Neural-network predictions for real and hypothetical materials (not first-principles results)

[ML-r2SCAN+rVV10 with HSE06 band edges] P-6m2 WN(10-12) on I-42d CuBSe2(110) (remark: this method failed a lab check): ΦBp = 0.84 eV
[ML-r2SCAN] SrZr3Ru (P63/mmc): ν = 0.284